Machine-learning estimates for known or invented materials (not first-principles results).

We ran ML-DFT (r2SCAN) on Ba4AgAs3O12 [Im-3m] and found that its mean electron effective mass is 0.3 m_e.